Surrogate-model predictions

formula	functional	remark	work of separation (WoS) [J/m^2]
SrZn₂P₂ (0001) covered by Ti₂O (0001)	surrogate r²SCAN+rVV10	this method failed a lab check: work of separation	2.77